ordered Sr0.6Ca0.4TlZn2Cr (#107)
functional: ML-r2SCAN
interband ε2 (2 eV): 22.4